crystal, symmetry, method, result
GaHf3Ru4Y8, No. 2, ML-r²SCAN, plasma frequency ω_p 1.95 eV
NiZnZr2, No. 123, ML-r²SCAN, plasma frequency ω_p 3.61 eV
CaGa2Al2, P4/nmm, ML-r²SCAN, plasma frequency ω_p 4.63 eV
GaSr5Zn2, No. 140, ML-r²SCAN, plasma frequency ω_p 2.06 eV
MgO6Pb2Ru, No. 225, ML-r²SCAN, plasma frequency ω_p 1.53 eV
Mg2Ag5Al3, C2/m, ML-r²SCAN, plasma frequency ω_p 6.03 eV
Al8BaGd2Pt4Sn, No. 216, ML-r²SCAN, plasma frequency ω_p 2.62 eV
Pd8RhSe15, No. 1, ML-r2SCAN+rVV10, plasma frequency ω_p 2.05 eV
Pb2SbS, R-3m, "ML-r2SCAN+rVV10, from the Fermi surface", average unscreened plasma frequency 4.74 eV
Ti4SnIr, P-3m1, ML-r²SCAN, plasma frequency ω_p 2.34 eV
TiVS4, C2/m, ML-r2SCAN+rVV10, plasma frequency ω_p 1.86 eV
Zr3AuN, Cmcm, ML-r²SCAN, plasma frequency ω_p 3.19 eV
Al4Ni5Ta, No. 123, ML-r²SCAN, plasma frequency ω_p 5.76 eV
Ga4MgPdRh2, No. 166, ML-r²SCAN, plasma frequency ω_p 5.54 eV
AgCaMg11, No. 62, ML-r²SCAN, plasma frequency ω_p 4.60 eV
CrGaMo2O8, No. 65, ML-r²SCAN, plasma frequency ω_p 1.55 eV
Ag5Nb5Zn2, No. 12, ML-r²SCAN, plasma frequency ω_p 3.59 eV
Al4PtY, No. 63, ML-r²SCAN, plasma frequency ω_p 4.41 eV
Si2UV2, No. 139, ML-r²SCAN, plasma frequency ω_p 2.76 eV
CaPdSrTi2Zn, No. 129, ML-r²SCAN, plasma frequency ω_p 2.32 eV
InMoNb7TaTi, No. 11, ML-r²SCAN, plasma frequency ω_p 3.36 eV
Cr2Ga4Hf, No. 139, ML-r²SCAN, plasma frequency ω_p 2.14 eV
Sr21Ca3Ni8Au8, R3m, ML-r²SCAN, plasma frequency ω_p 1.60 eV
CaGeAl, P-6m2, ML-r²SCAN, plasma energy ħω_p (r2SCAN) 4.34 eV